Surrogate-model predictions

compound	space group	system	functional	result
2H-MoS2	-	nearest-neighbor pair of a lithium atom at an interstitial site and substitutional copper on the molybdenum sublattice	ML-estimated HSE06	binding energy (positive if they attract) (Cu_Mo(-1) + Li_i(+1) → Cu_Mo–Li_i(0)) 0.69 eV
4H-SiC	-	Cu at an interstitial site and the Ge_Si substitutional defect on neighbouring sites	ML-estimated HSE06	binding energy evaluated at the conduction band's bottom 0.04 eV
polar orthorhombic HfO2	-	Sc occupying one Hf site next to an extra Co atom between lattice sites	estimated HSE06	defect-pair binding energy for Sc_Hf(0) + Co_i(+3) → Sc_Hf–Co_i(+3) 0.56 eV
fluorite CaF2	-	Na on Ca's site next to P on Ca's site	surrogate HSE06	charge-neutral pair binding energy 5.9 eV
rhombohedral LaAlO3	R-3c	nearest-neighbor pair of substitutional Li on the Al sublattice and a Be atom occupying a La site	ML-estimated HSE06	Fermi-level-dependent binding energy at mid-gap 0.05 eV
wurtzite GaN	-	F on N's site next to Y on Ga's site	ML-estimated HSE06	binding energy associated with F_N(0) + Y_Ga(0) → F_N–Y_Ga(0) 0.8 eV
silicon	-	extra Co atom between lattice sites in the first coordination shell of the Pt-on-Si substitution	surrogate HSE06	energy released by the reaction Pt_Si(-1) + Co_i(0) → Pt_Si–Co_i(-1) 1.22 eV
zinc-blende GaAs	-	Sn in place of one Ga atom beside a Ge atom occupying a Ga site	surrogate HSE06	fixed-charge binding energy (q = +2) -0.28 eV
α-quartz SiO2	-	nearest-neighbor pair of a hydrogen atom at an interstitial site and selenium substituting for oxygen	ML-HSE06	binding energy associated with Se_O(0) + H_i(+1) → Se_O–H_i(+1) 0.43 eV
monoclinic ZrO2	P21/c	B on the Zr sublattice in the first coordination shell of an interstitial H atom	surrogate HSE06	stabilization energy of the pair in B_Zr(-1) + H_i(+1) → B_Zr–H_i(0) 1.31 eV
orthorhombic Si2N2O	-	Mg on Si's site next to Zr on Si's site	ML-HSE06	binding energy (positive if they attract) (Mg_Si(-1) + Zr_Si(0) → Mg_Si–Zr_Si(-1)) 0.39 eV
HfZrO4	Pc	N replacing an O atom paired with a Zr_O substitution, an ordered alloy	ML-HSE06	binding energy when E_F lies at the host's own trapped hole's level -3.86 eV
monoclinic Ga2O3	-	Cu on Ga's site next to Li on Ga's site	estimated HSE06	binding energy when E_F lies at the host's own trapped hole's level 0.7 eV
C-type Sc2O3	-	Be-on-Sc substitution immediately neighbouring the C_i defect	estimated HSE06	binding energy when E_F lies at mid-gap 2.83 eV
InGaZnO4	P2/m	Al_Zn-Ta_In pair, an ordered alloy	estimated HSE06	defect-pair binding energy for Al_Zn(+1) + Ta_In(+2) → Al_Zn–Ta_In(+3) -0.5 eV
cubic Y2O3	Ia-3	interstitial Ni atom and one Ca atom in place of a host Y atom on neighbouring sites	surrogate HSE06	binding energy (attraction positive) for Ca_Y(-1) + Ni_i(+1) → Ca_Y–Ni_i(0) 0.56 eV